Q: What does ML-DFT-r2SCAN give for the germanium(110)–tantalum ditelluride interface?
A: The interfacial energy per unit area (γ_int) is 0.80 J m-2.

Q: What does ML-DFT-r2SCAN give for a Zr3La gate on a-Al2O3 (remark: a learned potential made the glass; this method failed a lab check)?
A: The effective metal work function is 3.47 eV.

Q: What does ML-r2SCAN+rVV10 give for a cubic zirconia(110)/rhombohedral Sb2TeSe2(0001) junction (remark: this method failed a lab check)?
A: The work of separation (WoS) is 0.44 J m-2.

Task: estimate the ML-DFT-r2SCAN result for HfAs [Fm-3m, No. 225].
Answer: average linear thermal expansion coefficient at 300 K 9.6 ppm/K

Task: estimate the ML-DFT-r2SCAN result for GaCa2 [C2/m, No. 12].
Answer: formation enthalpy -0.35 eV/atom

Task: estimate the ML-DFT-r2SCAN result for the (110) In3Ge4As5 surface [I-42d, No. 122].
Answer: surface formation energy 0.63 J m-2

Task: estimate the ML-DFT-r2SCAN result for ScGd2N3 [P-3m1, No. 164].
Answer: average lattice thermal conductivity κ_L at 300 K without isotope scattering (Boltzmann transport equation, r2SCAN) 8.3 W/(m K)

Task: estimate the ML-DFT-r2SCAN result for AlCr4Mn2Ge [R-3m, No. 166].
Answer: formation enthalpy -0.08 eV/atom

Task: estimate the ML-DFT-r2SCAN result for Y3SbO7 [P-1, No. 2] (at T = 300 K).
Answer: monoisotopic lattice thermal conductivity 3.07 W/(m K)

Task: estimate the ML-RPBE result for the (001) PdCa2BaO5 surface [Immm, No. 71].
Answer: DFT-RPBE CO adsorption energy -0.93 eV

Task: estimate the ML-DFT-r2SCAN result for YbSrC2Br [Fmm2, No. 42].
Answer: estimated electronic band gap 0.00 eV

Q: What does ML-r2SCAN with HSE06 band edges give for substitutional Ce on the Hf site (Ce(Hf)) in hafnium molybdate (HfMo2O8) [C2/c, No. 15] (under the most favorable growth conditions for the defect) (remark: further charges may be stable)?
A: The ΔH_f (E_F = E_VBM + E_g/2) is 1.03 eV.

Q: What does an ML model of a learned potential give for a-Ge51As3Sb13Se33 (at.%)?
A: The density (d) is 4.92 g cm⁻³.

Task: estimate the ML-DFT-r2SCAN result for FeTeBr6 [R-3, No. 148].
Answer: effective mass of a hole (m*_h) 4.5 m₀

Q: What does ML-DFT-r2SCAN give for a neutral F vacancy defect (Vac(F)) in niobium monofluoride (NbF) [Fm-3m, No. 225] (F-rich)?
A: The ΔE_f is 3.96 eV.

Q: What does ML-DFT-r2SCAN give for a neutral Ca vacancy defect (Vac(Ca)) in Cu2CaO3 [Cmmm, No. 65] (Ca-rich)?
A: The ΔE_f is 7.34 eV.

Q: What does ML-DFT-r2SCAN give for amorphous Ti45Zr36Te19 oxide (remark: a learned potential made the glass)?
A: The low-frequency dielectric constant is 23.9.

Task: estimate the ML-DFT-r2SCAN result for CdBeS2 [P-4m2] (remark: without LO-TO splitting).
Answer: highest optical phonon frequency at Γ 520 cm⁻¹

Q: What does ML-r2SCAN+rVV10 give for Cu3AgS3 [R-3, No. 148] (remark: without LO-TO splitting)?
A: The highest optical phonon frequency at Γ is 335 cm⁻¹.

Q: What does ML-r2SCAN+rVV10 give for Li3Mg2Zn7In3Se2S13 [P1]?
A: The formation enthalpy is -1.09 eV/atom.

Task: estimate the ML-DFT-HSE06 result for the (001) facet of bismuth sulphide (Bi2S3) [P-1, No. 2] (from the bulk band edges).
Answer: ionisation energy 6.03 eV

Q: What does ML-r2SCAN+rVV10 give for HIn5Te8 [C2, No. 5]?
A: The average lattice thermal conductivity κ_L at 300 K without isotope scattering (Boltzmann transport equation, r2SCAN) is 1.71 W/(m K).

Q: What does ML-r2SCAN+rVV10 give for Pt(001) on TiSi(001) (FeB structure) (remark: this method failed a lab check)?
A: The interfacial cleavage energy is 4.94 J m-2.

Task: estimate the ML-r2SCAN with HSE06 band edges result for substitutional F on the S site (F(S)) in silver bismuth sulphide (AgBiS2) [R-3m, No. 166] (under the most favorable growth conditions for the defect) (remark: further charges may be stable).
Answer: ΔH_f (E_F = E_VBM + E_g/2) 0.70 eV

Q: What does ML-DFT-r2SCAN give for VTc5TlHg5F36 [P-1, No. 2]?
A: The formation enthalpy is -2.25 eV/atom.

Task: estimate the ML-r2SCAN+rVV10 result for a TiAl3-type NbGa3(112)/cubic titanium carbide (100) junction, coincidence cell 2 (remark: this method failed a lab check).
Answer: work of separation (WoS) 2.33 J m-2

Task: estimate the ML-DFT-r2SCAN result for CaAl2GeO6 [C2/c].
Answer: average electron effective mass 0.46 m₀

Q: What does ML-r2SCAN+rVV10 give for a-Si0.71Al0.29O1.44N0.27 (remark: a learned potential made the glass)?
A: The Young modulus is 106 GPa.

Q: What does ML-DFT-r2SCAN give for the (10-11) facet of nickel monosilicide (NiSi) [P63/mmc, No. 194]?
A: The vacuum work function is 4.74 eV.

Task: estimate the ML-r2SCAN, quasi-harmonic to first order result for Ca6Al7 [R-3m].
Answer: direction-averaged linear expansion coefficient α_L(300 K) computed with the r2SCAN functional 16.4 ppm/K

Task: estimate the ML-DFT-r2SCAN result for TiNiAl2 [P4/mmm] (remark: without LO-TO splitting).
Answer: highest optical phonon frequency at Γ 370 cm⁻¹

Task: estimate the ML-r2SCAN+rVV10 result for amorphous Si39Al37Ca24 oxynitride with 8% N (remark: a learned potential made the glass).
Answer: mass per unit volume 2.78 g cm⁻³